Formula  Functional  Remark  Result
PbTiO<sub>3</sub>/CaZrO<sub>3</sub> interface on Sr<sub>0.5</sub>Pb<sub>0.5</sub>Zr<sub>0.25</sub>Sn<sub>0.75</sub>O<sub>3</sub>(001)  an ML model of a dielectric-dependent hybrid + spin-orbit coupling  this method failed a lab check  valence band step from CaZrO<sub>3</sub> to PbTiO<sub>3</sub> 1.5 eV
AgNbO<sub>3</sub>/YInO<sub>3</sub> interface on LaGaO<sub>3</sub>(001)  an ML model of a dielectric-dependent hybrid + spin-orbit coupling  this method failed a lab check  valence band step from YInO<sub>3</sub> to AgNbO<sub>3</sub> 0.8 eV
β-Al<sub>0.5</sub>In<sub>0.25</sub>Ga<sub>1.25</sub>O<sub>3</sub>/β-AlIn<sub>0.25</sub>Ga<sub>0.75</sub>O<sub>3</sub> interface on β-Ga<sub>2</sub>O<sub>3</sub>(010)  an ML model of a dielectric-dependent hybrid + spin-orbit coupling  this method failed a lab check  valence band step from β-AlIn<sub>0.25</sub>Ga<sub>0.75</sub>O<sub>3</sub> to β-Al<sub>0.5</sub>In<sub>0.25</sub>Ga<sub>1.25</sub>O<sub>3</sub> 0.2 eV
β-Al0.75Ga1.25O3/β-Al1.25Ga0.75O3 on β-Al0.5Ga1.5O3(001)  an ML model of a dielectric-dependent hybrid + spin-orbit coupling  this method failed a lab check  valence band step from β-Al<sub>1.25</sub>Ga<sub>0.75</sub>O<sub>3</sub> to β-Al<sub>0.75</sub>Ga<sub>1.25</sub>O<sub>3</sub> 0.1 eV
β-Al<sub>0.75</sub>Ga<sub>1.25</sub>O<sub>3</sub>/β-Al<sub>0.5</sub>In<sub>0.5</sub>GaO<sub>3</sub> interface on β-Al<sub>0.5</sub>In<sub>0.25</sub>Ga<sub>1.25</sub>O<sub>3</sub>(−201)  an ML model of a dielectric-dependent hybrid + spin-orbit coupling  this method failed a lab check  valence band step from β-Al<sub>0.5</sub>In<sub>0.5</sub>GaO<sub>3</sub> to β-Al<sub>0.75</sub>Ga<sub>1.25</sub>O<sub>3</sub> -0.5 eV
BaSnO3/SrZrO3 on LaSc0.5In0.5O3(001)  an ML model of a dielectric-dependent hybrid + spin-orbit coupling  this method failed a lab check  valence band step from SrZrO<sub>3</sub> to BaSnO<sub>3</sub> -0.1 eV
Ba<sub>0.5</sub>Ca<sub>0.5</sub>Zr<sub>0.5</sub>Hf<sub>0.5</sub>O<sub>3</sub>/CaHf<sub>0.75</sub>Ti<sub>0.25</sub>O<sub>3</sub> interface on LaScO<sub>3</sub>(001)  an ML model of a dielectric-dependent hybrid + spin-orbit coupling  this method failed a lab check  valence band step from CaHf<sub>0.75</sub>Ti<sub>0.25</sub>O<sub>3</sub> to Ba<sub>0.5</sub>Ca<sub>0.5</sub>Zr<sub>0.5</sub>Hf<sub>0.5</sub>O<sub>3</sub> -0.3 eV
KTa0.25Sb0.75O3/SrHfO3 on SrHfO3(001)  an ML model of a dielectric-dependent hybrid + spin-orbit coupling  this method failed a lab check  valence band step from SrHfO<sub>3</sub> to KTa<sub>0.25</sub>Sb<sub>0.75</sub>O<sub>3</sub> 0.1 eV
NaSbO<sub>3</sub>/SrZr<sub>0.25</sub>Ti<sub>0.75</sub>O<sub>3</sub> interface on YLuO<sub>3</sub>(001)  an ML model of a dielectric-dependent hybrid + spin-orbit coupling  this method failed a lab check  valence band step from SrZr<sub>0.25</sub>Ti<sub>0.75</sub>O<sub>3</sub> to NaSbO<sub>3</sub> -0.6 eV
KTaO3/SrZr0.25Sn0.75O3 on NdGaO3(001)  an ML model of a dielectric-dependent hybrid + spin-orbit coupling  this method failed a lab check  valence band step from SrZr<sub>0.25</sub>Sn<sub>0.75</sub>O<sub>3</sub> to KTaO<sub>3</sub> 0.3 eV
β-In0.25Ga1.75O3/β-Al1.5Ga0.5O3 on β-In0.25Ga1.75O3(001)  an ML model of a dielectric-dependent hybrid + spin-orbit coupling  this method failed a lab check  valence band step from β-Al<sub>1.5</sub>Ga<sub>0.5</sub>O<sub>3</sub> to β-In<sub>0.25</sub>Ga<sub>1.75</sub>O<sub>3</sub> 0.2 eV
SrGeO<sub>3</sub>/KTa<sub>0.25</sub>Nb<sub>0.75</sub>O<sub>3</sub> interface on LaGa<sub>0.25</sub>Sc<sub>0.75</sub>O<sub>3</sub>(001)  an ML model of a dielectric-dependent hybrid + spin-orbit coupling  this method failed a lab check  valence band step from KTa<sub>0.25</sub>Nb<sub>0.75</sub>O<sub>3</sub> to SrGeO<sub>3</sub> 0.2 eV
La<sub>0.5</sub>Bi<sub>0.5</sub>Al<sub>0.25</sub>Sc<sub>0.75</sub>O<sub>3</sub>/CaHfO<sub>3</sub> interface on LSAT(001)  an ML model of a dielectric-dependent hybrid + spin-orbit coupling  this method failed a lab check  valence band step from CaHfO<sub>3</sub> to La<sub>0.5</sub>Bi<sub>0.5</sub>Al<sub>0.25</sub>Sc<sub>0.75</sub>O<sub>3</sub> 1.2 eV
PbZr<sub>0.25</sub>Sn<sub>0.75</sub>O<sub>3</sub>/Ca<sub>0.5</sub>Pb<sub>0.5</sub>ZrO<sub>3</sub> interface on SrTiO<sub>3</sub>(001)  an ML model of a dielectric-dependent hybrid + spin-orbit coupling  this method failed a lab check  valence band step from Ca<sub>0.5</sub>Pb<sub>0.5</sub>ZrO<sub>3</sub> to PbZr<sub>0.25</sub>Sn<sub>0.75</sub>O<sub>3</sub> -0.6 eV
KNbO<sub>3</sub>/BaHf<sub>0.5</sub>Sn<sub>0.5</sub>O<sub>3</sub> interface on BaTiO<sub>3</sub>(001)  an ML model of a dielectric-dependent hybrid + spin-orbit coupling  this method failed a lab check  valence band step from BaHf<sub>0.5</sub>Sn<sub>0.5</sub>O<sub>3</sub> to KNbO<sub>3</sub> 0.5 eV
YAlO3/NaSbO3 on NdGaO3(001)  an ML model of a dielectric-dependent hybrid + spin-orbit coupling  this method failed a lab check  valence band step from NaSbO<sub>3</sub> to YAlO<sub>3</sub> 0.6 eV
AgNbO3/Ba0.5Ca0.5Hf0.25Ti0.75O3 on LSAT(001)  an ML model of a dielectric-dependent hybrid + spin-orbit coupling  this method failed a lab check  valence band step from Ba<sub>0.5</sub>Ca<sub>0.5</sub>Hf<sub>0.25</sub>Ti<sub>0.75</sub>O<sub>3</sub> to AgNbO<sub>3</sub> 1.0 eV
Ba<sub>0.5</sub>Pb<sub>0.5</sub>Zr<sub>0.5</sub>Ti<sub>0.5</sub>O<sub>3</sub>/CaTiO<sub>3</sub> interface on NaSbO<sub>3</sub>(001)  an ML model of a dielectric-dependent hybrid + spin-orbit coupling  this method failed a lab check  valence band step from CaTiO<sub>3</sub> to Ba<sub>0.5</sub>Pb<sub>0.5</sub>Zr<sub>0.5</sub>Ti<sub>0.5</sub>O<sub>3</sub> 0.9 eV
La<sub>0.5</sub>Bi<sub>0.5</sub>AlO<sub>3</sub>/LaAlO<sub>3</sub> interface on NaSbO<sub>3</sub>(001)  an ML model of a dielectric-dependent hybrid + spin-orbit coupling  this method failed a lab check  valence band step from LaAlO<sub>3</sub> to La<sub>0.5</sub>Bi<sub>0.5</sub>AlO<sub>3</sub> 0.3 eV
BaTiO<sub>3</sub>/Ba<sub>0.5</sub>Sr<sub>0.5</sub>TiO<sub>3</sub> interface on SrZrO<sub>3</sub>(001)  an ML model of a dielectric-dependent hybrid + spin-orbit coupling  this method failed a lab check  valence band step from Ba<sub>0.5</sub>Sr<sub>0.5</sub>TiO<sub>3</sub> to BaTiO<sub>3</sub> 0.0 eV
PbZrO<sub>3</sub>/LaAl<sub>0.5</sub>Y<sub>0.5</sub>O<sub>3</sub> interface on GdScO<sub>3</sub>(001)  an ML model of a dielectric-dependent hybrid + spin-orbit coupling  this method failed a lab check  valence band step from LaAl<sub>0.5</sub>Y<sub>0.5</sub>O<sub>3</sub> to PbZrO<sub>3</sub> 0.9 eV
β-Al<sub>0.25</sub>Ga<sub>1.75</sub>O<sub>3</sub>/β-Bi<sub>1.5</sub>Y<sub>0.5</sub>O<sub>3</sub> interface on β-Al<sub>0.5</sub>Ga<sub>1.5</sub>O<sub>3</sub>(010)  an ML model of a dielectric-dependent hybrid + spin-orbit coupling  this method failed a lab check  valence band step from β-Bi<sub>1.5</sub>Y<sub>0.5</sub>O<sub>3</sub> to β-Al<sub>0.25</sub>Ga<sub>1.75</sub>O<sub>3</sub> -1.1 eV
β-Al<sub>1.5</sub>In<sub>0.25</sub>Ga<sub>0.25</sub>O<sub>3</sub>/β-Al<sub>0.75</sub>Ga<sub>1.25</sub>O<sub>3</sub> interface on β-Al<sub>0.75</sub>In<sub>0.25</sub>GaO<sub>3</sub>(010)  an ML model of a dielectric-dependent hybrid + spin-orbit coupling  this method failed a lab check  valence band step from β-Al<sub>0.75</sub>Ga<sub>1.25</sub>O<sub>3</sub> to β-Al<sub>1.5</sub>In<sub>0.25</sub>Ga<sub>0.25</sub>O<sub>3</sub> -0.2 eV
LaLuO<sub>3</sub>/KNbO<sub>3</sub> interface on SrSnO<sub>3</sub>(001)  an ML model of a dielectric-dependent hybrid + spin-orbit coupling  this method failed a lab check  valence band step from KNbO<sub>3</sub> to LaLuO<sub>3</sub> 0.2 eV